Approximate values from a learned model for possibly hypothetical materials (not calculations):

With ML-r²SCAN+U shifted to the HSE06 gap, we obtain for cubic KAgNiF6 [F-43m] a Abbe number of 4.3.
With ML-r²SCAN shifted to the HSE06 gap, we obtain for orthorhombic CaBi2O4 [Fdd2] a Abbe number of 11.
With ML-r²SCAN+rVV10 shifted to the HSE06 gap, we obtain for LaMg2GaO5 [P-1] a Abbe number of 43.
With ML-r²SCAN+U shifted to the HSE06 gap, we obtain for triclinic Y4TiCdH3O11 [P1] a Abbe number of 29.
Calculations on monoclinic Be2F3Cl [Cm] with ML-r²SCAN+rVV10 shifted to the HSE06 gap yield a Abbe number of 82.
Calculations on trigonal RbInZrF6 [P-31c] with ML-r²SCAN shifted to the HSE06 gap yield a Abbe number of 25.
Calculations on Y2MgNiO6 [I-4] with ML-r²SCAN+U shifted to the HSE06 gap yield a Abbe number of 8.
Calculations on LiAlMo2O8 [P-1] with ML-r²SCAN shifted to the HSE06 gap yield a Abbe number of 30.
With ML-r²SCAN+U shifted to the HSE06 gap, we obtain for monoclinic TaVNi2O7 [C2/m] a Abbe number of 16.
With ML-r²SCAN+rVV10 shifted to the HSE06 gap, we obtain for monoclinic C12H24Br2ZnN6O7 [C2] a Abbe number of 44.
Calculations on orthorhombic CsNaO [Cmce] with ML-r²SCAN+rVV10 shifted to the HSE06 gap yield a Abbe number of 16.
With ML-r²SCAN+rVV10 shifted to the HSE06 gap, we obtain for monoclinic Si3H30C9BrF2 [P2_1/m] a Abbe number of 59.